Surrogate-model predictions for possibly hypothetical materials:

## monoclinic K3Y2AlO6 (C2/m, monoclinic)
ML-r²SCAN results
bulk elastic modulus: 98 GPa

## orthorhombic Gd2NbO5 (Pnma, orthorhombic)
ML-r²SCAN results
bulk elastic modulus: 148 GPa